1. Pt2GeS6 (C2/m): ML-r2SCAN+rVV10 estimated E_g (direct) 1.59 eV
2. CaAl2SnS6 (C2/c): ML-r2SCAN+rVV10 stiffness coefficient c33 113 GPa